Surrogate-model predictions

ML-predicted r2SCAN+rVV10 gives Pnma LaFeO3 (100) covered by Pm-3m Rb3AuO (110) a work of separation of 0.9 J/m².